LuLiTeSe (P3m1)
functional: ML-r²SCAN+rVV10 shifted to the HSE06 gap
direct absorption edge (α = 10 μm⁻¹): 3.54 eV

Hg5H6N2O5 (P-1)
functional: ML-r²SCAN+rVV10 shifted to the HSE06 gap
direct absorption edge (α = 10 μm⁻¹): 3.69 eV

SnCa2Se4 (P2_1/c)
functional: ML-r²SCAN+rVV10 shifted to the HSE06 gap
direct absorption edge (α = 10 μm⁻¹): 2.76 eV

YNaCl4 (P2/m)
functional: ML-r²SCAN+rVV10 shifted to the HSE06 gap
direct absorption edge (α = 10 μm⁻¹): 6.28 eV

AgCaF6 (R-3)
functional: ML-r²SCAN shifted to the HSE06 gap
direct absorption edge (α = 10 μm⁻¹): 2.21 eV

Zn3SeS2 (Imm2)
functional: ML-r²SCAN+rVV10 shifted to the HSE06 gap
direct absorption edge (α = 10 μm⁻¹): 4.17 eV

Sn2OS (Pmc2_1)
functional: ML-r²SCAN+rVV10 shifted to the HSE06 gap
direct absorption edge (α = 10 μm⁻¹): 2.50 eV

Cs2K2CdSb2 (R-3m)
functional: ML-r²SCAN+rVV10 shifted to the HSE06 gap
direct absorption edge (α = 10 μm⁻¹): 2.29 eV

C15H10BrFO2S (P-1)
functional: ML-r²SCAN+rVV10 shifted to the HSE06 gap
direct absorption edge (α = 10 μm⁻¹): 3.80 eV

VScSe2O8 (P-1)
functional: ML-r²SCAN shifted to the HSE06 gap
direct absorption edge (α = 10 μm⁻¹): 4.46 eV

Sn2SSe3 (Pm)
functional: ML-r²SCAN+rVV10 shifted to the HSE06 gap
direct absorption edge (α = 10 μm⁻¹): 2.41 eV

lanthanum borate (Imma)
functional: ML-r²SCAN shifted to the HSE06 gap + spin-orbit coupling
direct absorption edge (α = 10 μm⁻¹): 6.63 eV

Ti2SrP2H5O6 (P2_1/c)
functional: ML-r²SCAN+rVV10 shifted to the HSE06 gap
direct absorption edge (α = 10 μm⁻¹): 3.40 eV

PuLiRb2Br6 (P-3m1)
functional: ML-r²SCAN+rVV10 shifted to the HSE06 gap
direct absorption edge (α = 10 μm⁻¹): 6.00 eV

Al10TeF19 (Amm2)
functional: ML-r²SCAN+U shifted to the HSE06 gap
direct absorption edge (α = 10 μm⁻¹): 2.74 eV

TaTbBa2O6 (I4/m)
functional: ML-r²SCAN shifted to the HSE06 gap
direct absorption edge (α = 10 μm⁻¹): 5.69 eV